Machine-learning estimates for real and hypothetical materials

Q: What does ML-HSE06+SOC give for an AlSb0.5P0.5/MgS heterostructure, pseudomorphic on Zn0.625Cd0.375Se(001) (remark: this method failed a lab check)?
A: The electron barrier from the first layer into the second is 0.3 eV.

Q: What does ML-r2SCAN+rVV10 give for hafnium silicon calcium oxide glass (Hf0.45Si0.29Ca0.26O1.74) (remark: a learned potential made the glass)?
A: The formation energy is -3.4 eV/atom.

Q: What does ML-r²SCAN give for Pr2Al3Ga3C6 (I4/mmm)?
A: The shear modulus is 104 GPa.

Q: What does ML-r2SCAN+rVV10 give for amorphous Lu71La22Hf7 oxide (remark: a learned potential made the glass)?
A: The Young's modulus is 109 GPa.

Q: What does ML-r2SCAN+rVV10 give for PuI3Br (#8)?
A: The electron effective mass is 11 m_e.

Task: estimate the ML-r²SCAN result for glassy Co-B-Na (24 at.% B and 7 at.% Na, balance Co) (remark: a learned potential made the glass).
Answer: formation energy 0.1 eV/atom

Task: estimate the ML model of a dielectric-dependent hybrid+SOC result for BiAl0.75Sc0.25O3/SrHf0.25Sn0.75O3 on K0.5Na0.5TaO3(001) (remark: this method failed a lab check).
Answer: hole barrier from the first layer into the second 1.3 eV

Q: What does ML-BEEF-vdW, on RPBE's structures give for KLuSe2 (0001) (#166)?
A: The adsorption energy of H by BEEF-vdW is 1.2 eV.

Task: estimate the ML-HSE result for Rb3Sr2HgF9 (P-3m1).
Answer: predicted band gap 5.5 eV

Q: What does ML-r2SCAN+rVV10 give for a neutral missing calcium atom in ordered Ba0.5Ca0.5As (#187) (calcium-rich environment)?
A: The formation energy is 4.4 eV.

Task: estimate the ML-r2SCAN+D4 result for Y2NiO2Cl4 (#164) (temperature: 300).
Answer: mean lattice thermal conductivity with one isotope of each element at 300 K by the Boltzmann equation in r2SCAN 7 W/(m K)

Q: What does ML-r²SCAN give for Ga3AlN4 (I-42m)?
A: The bulk modulus is 201 GPa.

Q: What does ML-r2SCAN+rVV10 with HSE06 band edges give for a vanadium-on-magnesium substitution in ordered Hg0.25Mg0.75Se (#31) (at the allowed chemical potentials that minimize its formation energy) (remark: further charges may be stable)?
A: The formation energy with Fermi level in mid gap is 0.8 eV.

Task: estimate the ML-r²SCAN result for Sc4AsSeS2 (#10).
Answer: plasma frequency 4.3 eV

Task: estimate the ML-r2SCAN+U result for V2O2F3 (#2).
Answer: electron effective mass 3 m_e

Task: estimate the ML-r2SCAN with hybrid band edges, after melting in r2SCAN result for the Y2O3–Si interface (remark: this method failed a lab check).
Answer: electron barrier 1.6 eV